## Hf7PtAg8 (P-1), (-111) surface
an ML model of the study of adsorption in HSE06+D4 (starting from r²SCAN's structures) results
adsorption energy of O by HSE06+D4: -3.01 eV

## glassy S52Ta30Te18
ML-r²SCAN with HSE06's shift results
remark: a learned potential made the glass; this method failed a lab check
predicted Tauc gap: 1.77 eV

## Bi2BaO4 (C2/m, No. 12)
ML-r²SCAN+rVV10 results
hole mass: 2.52 m_e

## YIrIn (P-62m), In and Ir on each other's sites, charge: 0
ML-r²SCAN results
energy to exchange two nearby atoms: 1.58 eV

## MoB2S4 (R3m, No. 160)
ML-HSE06 with spin-orbit coupling where it matters, averaged at 300 K, over all directions results
mean hole mass in HSE06: 0.68 mₑ

## amorphous Si66Te25Zr9 oxide
ML-r²SCAN+rVV10 results
remark: a learned potential made the glass
density: 3.38 g/cm³

## Ti6Ba2O13 (C2/m, No. 12), (010) surface plane
ML-r²SCAN results
work function: 2.68 eV

## orthorhombic Te2SO7 (010) with a cubic CaS (100) overlayer
ML-r²SCAN+rVV10 results
remark: this method failed a lab check
work of separation: 0.19 J/m²